Estimates from a network trained on simulations (not first-principles results)

Task: estimate the ML-r2SCAN meta-GGA result for 4H-SiC (0001) with a Fe3Pt overlayer.
Answer: specific interface energy γ_i 2.32 J m⁻²

Q: What does ML-r2SCAN meta-GGA give for InAlP2 (110) with a VPt overlayer?
A: The specific interface energy γ_i is 0.69 J m⁻².